# Surrogate-model predictions for known or invented materials (not calculations)

Formula, Space group, System, Theory, Result
CoTe12Pb15O12, #63, T/K = 300, ML-r2SCAN+rVV10, isotopically pure lattice thermal conductivity 0.73 W/(m K)
Na2MnSnS4, #10, T/K = 300, ML-r²SCAN, isotopically pure lattice thermal conductivity 2.45 W/(m K)
Mn3SiS2F6, C2, at 300 K, ML-r2SCAN+U, isotopically pure lattice thermal conductivity 1.34 W/(m K)
NiCo3Cr8S16, #160, -, ML-r2SCAN+rVV10, mean lattice thermal conductivity with one isotope of each element at 300 K by the Boltzmann equation in r2SCAN 13.9 W/(m K)
MnZr2O2(PO4)2, #14, T/K = 300, ML-r2SCAN+U, isotopically pure lattice thermal conductivity 3.00 W/(m K)
Ag2SrO2, P21, temperature: 300, ML-r²SCAN, mean lattice thermal conductivity with one isotope of each element at 300 K by the Boltzmann equation in r2SCAN 1.25 W/(m K)
NaY5Sc2TiO13, #62, T/K = 300, ML-r²SCAN, isotopically pure lattice thermal conductivity 3.5 W/(m K)
Be4ZrN4, #13, T/K = 300, ML-r²SCAN, isotopically pure lattice thermal conductivity 9.9 W/(m K)